* amorphous Ta82Zr18 oxide: ML-r²SCAN with HSE06's shift (remark: a learned potential made the glass; this method failed a lab check) predicted Tauc gap 4.69 eV
* Si-Zn-O-N glass (cation ratio Si:Zn = 95:5, N/(N+O) = 0.55): ML-r²SCAN with HSE06's shift (remark: a learned potential made the glass; this method failed a lab check) predicted Tauc gap 4.80 eV
* Si0.52Na0.29Nb0.19Ox glass: ML-r²SCAN with HSE06's shift (remark: a learned potential made the glass; this method failed a lab check) predicted Tauc gap 4.73 eV
* Al0.51W0.49Ox glass: ML-r²SCAN with HSE06's shift (remark: a learned potential made the glass; this method failed a lab check) predicted Tauc gap 4.32 eV
* P0.46Si0.24Li0.15Zr0.15Ox glass: ML-r²SCAN with HSE06's shift (remark: a learned potential made the glass; this method failed a lab check) predicted Tauc gap 6.03 eV
* amorphous Ti60Zr22Al18 oxide: ML-r²SCAN with HSE06's shift (remark: a learned potential made the glass; this method failed a lab check) predicted Tauc gap 4.16 eV
* amorphous Sb55S32Te13: ML-r²SCAN with HSE06's shift (remark: a learned potential made the glass; this method failed a lab check) predicted Tauc gap 0.61 eV
* Al-Si-La-Hf-O-N glass (cation ratio Al:Si:La:Hf = 41:34:18:7, N/(N+O) = 0.46): ML-r²SCAN with HSE06's shift (remark: a learned potential made the glass; this method failed a lab check) predicted Tauc gap 4.40 eV
* amorphous Zr56Lu44 oxide: ML-r²SCAN with HSE06's shift (remark: a learned potential made the glass; this method failed a lab check) predicted Tauc gap 5.20 eV
* Si-B-O-N glass (cation ratio Si:B = 91:9, N/(N+O) = 0.28): ML-r²SCAN with HSE06's shift (remark: a learned potential made the glass; this method failed a lab check) predicted Tauc gap 5.52 eV
* amorphous As38Ge23Se39: ML-r²SCAN with HSE06's shift (remark: a learned potential made the glass; this method failed a lab check) predicted Tauc gap 1.16 eV
* silicon zirconium oxide glass (Zr/(Si+Zr) = 0.16): ML-r²SCAN with HSE06's shift (remark: a learned potential made the glass; this method failed a lab check) predicted Tauc gap 6.11 eV
* amorphous Ga34Se42Te24: ML-r²SCAN with HSE06's shift (remark: a learned potential made the glass; this method failed a lab check) predicted Tauc gap 1.16 eV
* Ta–In–Se glass (40 at.% Ta, 37 at.% In and 23 at.% Se): ML-r²SCAN with HSE06's shift (remark: a learned potential made the glass; this method failed a lab check) predicted Tauc gap 1.70 eV
* amorphous Sn42In34Pb24 oxide: ML-r²SCAN with HSE06's shift (remark: a learned potential made the glass; this method failed a lab check) predicted Tauc gap 2.43 eV
* Si-Al-O-N glass (cation ratio Si:Al = 59:41, N/(N+O) = 0.46): ML-r²SCAN with HSE06's shift (remark: a learned potential made the glass; this method failed a lab check) predicted Tauc gap 5.17 eV
* Si0.65Ge0.31Al0.04Ox glass: ML-r²SCAN with HSE06's shift (remark: a learned potential made the glass; this method failed a lab check) predicted Tauc gap 5.82 eV
* amorphous Si16In16Se46S22: ML-r²SCAN with HSE06's shift (remark: a learned potential made the glass; this method failed a lab check) predicted Tauc gap 1.99 eV
* Te0.68Zn0.22Nb0.1Ox glass: ML-r²SCAN with HSE06's shift (remark: a learned potential made the glass; this method failed a lab check) predicted Tauc gap 3.71 eV
* Mg-Si-O-N glass (cation ratio Mg:Si = 79:21, N/(N+O) = 0.16): ML-r²SCAN with HSE06's shift (remark: a learned potential made the glass; this method failed a lab check) predicted Tauc gap 4.16 eV
* Al0.72W0.18Si0.1Ox glass: ML-r²SCAN with HSE06's shift (remark: a learned potential made the glass; this method failed a lab check) predicted Tauc gap 4.41 eV
* Hf0.5Ta0.45Al0.05Ox glass: ML-r²SCAN with HSE06's shift (remark: a learned potential made the glass; this method failed a lab check) predicted Tauc gap 4.87 eV
* Hf0.7Al0.18Y0.07Ta0.05Ox glass: ML-r²SCAN with HSE06's shift (remark: a learned potential made the glass; this method failed a lab check) predicted Tauc gap 5.31 eV
* ZrInOx glass (Zr:In = 93:7): ML-r²SCAN with HSE06's shift (remark: a learned potential made the glass; this method failed a lab check) predicted Tauc gap 4.96 eV
* amorphous Si98Zr2 oxynitride with 62% N: ML-r²SCAN with HSE06's shift (remark: a learned potential made the glass; this method failed a lab check) predicted Tauc gap 4.19 eV
* Sc-Ti-O-N glass (cation ratio Sc:Ti = 69:31, N/(N+O) = 0.59): ML-r²SCAN with HSE06's shift (remark: a learned potential made the glass; this method failed a lab check) predicted Tauc gap 3.05 eV
* Ge0.66Mg0.34Ox glass: ML-r²SCAN with HSE06's shift (remark: a learned potential made the glass; this method failed a lab check) predicted Tauc gap 4.16 eV
* amorphous Hf45Y42Zr13 oxynitride with 47% N: ML-r²SCAN with HSE06's shift (remark: a learned potential made the glass; this method failed a lab check) predicted Tauc gap 3.24 eV
* Al0.57Hf0.28Si0.08Ge0.07Ox glass: ML-r²SCAN with HSE06's shift (remark: a learned potential made the glass; this method failed a lab check) predicted Tauc gap 5.69 eV
* Nb0.52La0.28Y0.2Ox glass: ML-r²SCAN with HSE06's shift (remark: a learned potential made the glass; this method failed a lab check) predicted Tauc gap 4.55 eV
* Hf0.54B0.28Ta0.18Ox glass: ML-r²SCAN with HSE06's shift (remark: a learned potential made the glass; this method failed a lab check) predicted Tauc gap 5.08 eV
* Si-Y-O-N glass (cation ratio Si:Y = 77:23, N/(N+O) = 0.32): ML-r²SCAN with HSE06's shift (remark: a learned potential made the glass; this method failed a lab check) predicted Tauc gap 5.04 eV